Estimates, from a fitted model

compound | ML-estimated band gap [eV]
As3Sb2F19, 5.3
Ge0.2422Si0.7268Ga0.026W0.005S2, 2.8
BaIn1.96Ho0.04O4, 3.1
WTeO, 0.62
Li2.7AlP2Pt0.3, 1.8
K10Zn4S17Si4, 3.9
Rb4SrBr6, 6.3
Pr4(SiS4)3, 3.1